Machine-learning estimates, not calculations

Q: What does surrogate HSE06 hybrid DFT give for interstitial H complexed with Ti incorporated on the Hf sublattice in ferroelectric orthorhombic HfO₂ (remark: shallow levels aren't counted)?
A: The (+/0) donor level below the conduction band is 2.64 eV.

Q: What does ML-estimated HSE06 hybrid DFT give for a vacancy on the Zn sublattice complexed with Se incorporated on the O sublattice in OZn (remark: shallow levels aren't counted)?
A: The (0/−) acceptor level below the conduction band is 0.74 eV.

Q: What does ML-predicted HSE06 hybrid DFT give for interstitial Ni complexed with Mg incorporated on the Ga sublattice in GaN (remark: shallow levels aren't counted)?
A: The (0/−) acceptor level below the conduction band is 0.74 eV.

Q: What does ML-estimated HSE06 hybrid DFT give for interstitial N complexed with Se incorporated on the Si sublattice in zinc-blende GeSi in F4̄3m (ordered alloy phase) (remark: shallow levels aren't counted)?
A: The (+/0) donor level below the conduction band is 0.12 eV.